Estimates, from a fitted model

ML-estimated formation energy [eV/atom]:
Li$_{2}$Si$_{2}$S$_{5}$: -1.1
CaTi4Ni6O15: -2.4
Te$_{5}$Sb$_{3}$: -0.12
HMnO$_{4}$: -1.0
InLi$_{3}$F$_{6}$: -3.0
SbF5: -2.3
PtY$_{2}$: -0.9
Rb$_{2}$SiFeSe$_{4}$ (I$\bar{4}$2m, #121): -1.0
MgNa: 0.02
Cu$_{4}$Al$_{6}$SO$_{16}$: -2.4
Tc$_{3}$TiNa$_{3}$O$_{14}$: -1.9
Lu2Mn2Se7 (Fd-3m): -1.2
GaCu2: -0.10
gadolinium disulfide: -2.0
FeAg$_{4}$O$_{3}$ (Cc, #9): -0.57
TbNi₀.₀₁Co₀.₉₉O₂.₉₈₂: -2.6